Estimated by a model fitted to DFT

{"formula": "iridium(001) on top of fluorite-type lead fluoride (110)", "xc": "surrogate r²SCAN+rVV10", "remark": "this method failed a lab check: a work of adhesion's change between two substrates", "W_sep [J/m^2]": 0.8}
{"formula": "zinc aluminum selenide (100) (I4̄)/gallium nitride (112̄0) (P6₃mc) stack", "xc": "surrogate r²SCAN+rVV10", "W_sep [J/m^2]": 0.5}
{"formula": "Fm-3m Ir(110) on Cmcm LaRh(010)", "xc": "surrogate r²SCAN+rVV10", "W_sep [J/m^2]": 4.1}
{"formula": "zirconium pentatelluride (010) (Cmcm)/Co₂FeGa(111) (Fm3̄m) stack", "xc": "surrogate r²SCAN+rVV10", "W_sep [J/m^2]": 1.6}
{"formula": "Pm-3m HfRu(100) on I4/mcm RbN3(001)", "xc": "surrogate r²SCAN+rVV10", "remark": "this method failed a lab check: work of separation", "W_sep [J/m^2]": 2.3}
{"formula": "ScPd₃(110) (Pm3̄m)/titanium aluminide (110) (P4/mmm) stack", "xc": "surrogate r²SCAN+rVV10", "W_sep [J/m^2]": 3.8}
{"formula": "aluminum(100) (Fm3̄m)/diplatinum silicide (112) (I4/mmm) stack", "xc": "surrogate r²SCAN+rVV10", "W_sep [J/m^2]": 3}
{"formula": "tantalum nitride (101̄0) (P6̄m2)/CaIn₂P₂(0001) (P6₃/mmc) stack", "xc": "surrogate r²SCAN+rVV10", "remark": "this method failed a lab check: work of separation", "W_sep [J/m^2]": 1.4}
{"formula": "hafnium(101̄1) (P6₃/mmc)/NbPd₃(001) (I4/mmm) stack", "xc": "surrogate r²SCAN+rVV10", "W_sep [J/m^2]": 4.8}
{"formula": "Pm-3m TlBr(110) on P63/mmc CaIn2P2(10-10)", "xc": "surrogate r²SCAN+rVV10", "W_sep [J/m^2]": 0.4}
{"formula": "tin(IV) fluoride (001) (I4/mmm)/silver gallium sulfide (101) (I4̄2d) stack", "xc": "surrogate r²SCAN+rVV10", "W_sep [J/m^2]": 0.3}
{"formula": "barium germanate (001) (P2₁2₁2₁)/sodium azide (011̄2) (R3̄m) stack", "xc": "surrogate r²SCAN+rVV10", "W_sep [J/m^2]": 0.5}
{"formula": "AuZn(100) (Pm3̄m)/HfRu(110) (Pm3̄m) stack", "xc": "surrogate r²SCAN+rVV10", "W_sep [J/m^2]": 3.4}
{"formula": "LaNi₂(110) (Fd3̄m)/ZrW₂(110) (Fd3̄m) stack", "xc": "surrogate r²SCAN+rVV10", "W_sep [J/m^2]": 4.5}
{"formula": "iridium oxide (100) (P4₂/mnm)/silver subfluoride (011̄1) (P3̄m1) stack", "xc": "surrogate r²SCAN+rVV10", "W_sep [J/m^2]": 1.7}
{"formula": "silver(111) on top of Sn-terminated orthorhombic perovskite-type calcium stannate (010)", "xc": "surrogate r²SCAN+rVV10", "remark": "this method failed a lab check: a work of adhesion's change between two substrates", "W_sep [J/m^2]": 1.2}
{"formula": "strontium yttrium oxide (100) (Pnma)/calcium fluoride (111) (Fm3̄m) stack", "xc": "surrogate r²SCAN+rVV10", "W_sep [J/m^2]": 0.4}
{"formula": "chromium(110) on top of ilmenite-type zinc metatitanate (0001)", "xc": "surrogate r²SCAN+rVV10", "remark": "this method failed a lab check: a work of adhesion's change between two substrates", "W_sep [J/m^2]": 1.2}
{"formula": "potassium(110) on top of Sr-terminated orthorhombic perovskite-type strontium stannate (010)", "xc": "surrogate r²SCAN+rVV10", "remark": "this method failed a lab check: a work of adhesion's change between two substrates", "W_sep [J/m^2]": 0.5}
{"formula": "lanthanum zirconate (110) (Fd3̄m)/cesium hydride (110) (Fm3̄m) stack", "xc": "surrogate r²SCAN+rVV10", "W_sep [J/m^2]": 0.6}
{"formula": "Co₂FeAl(110) (Fm3̄m)/calcium zirconate (001) (Pnma) stack", "xc": "surrogate r²SCAN+rVV10", "remark": "this method failed a lab check: work of separation", "W_sep [J/m^2]": 1.5}
{"formula": "P21/m Pt6Si5(001) on Fm-3m Ac(111)", "xc": "surrogate r²SCAN+rVV10", "W_sep [J/m^2]": 3.1}
{"formula": "hafnium(0001) on top of rock salt-type sodium fluoride (110)", "xc": "surrogate r²SCAN+rVV10", "remark": "this method failed a lab check: a work of adhesion's change between two substrates", "W_sep [J/m^2]": 0.9}
{"formula": "Zr₅Te₄(100) (I4/m)/zinc germanium arsenide (110) (I4̄2d) stack", "xc": "surrogate r²SCAN+rVV10", "remark": "this method failed a lab check: work of separation", "W_sep [J/m^2]": 1}